# Neural-network predictions for real and hypothetical materials

1. AgInW2O8 (silver indium tungstate) in P2/c, H interstitial: ML-r²SCAN with HSE06 band edges (remark: further charges may be stable) (+/0) donor level above the valence band 2.76 eV
2. AgNb3O8 in P21/c, Nb on Ag's site: ML-r²SCAN with HSE06 band edges (remark: further charges may be stable) (+/0) donor level above the valence band 2.79 eV
3. ScPSe3S in P-1, substitutional Br on the Se site: ML-r²SCAN+rVV10 with HSE06 band edges (remark: further charges may be stable) (+/0) donor level above the valence band 1.23 eV
4. SrCuScSe3 in P2_1/m, substitutional Zr on the Sc site: ML-r²SCAN with HSE06 band edges (remark: further charges may be stable) (+/0) donor level above the valence band 1.17 eV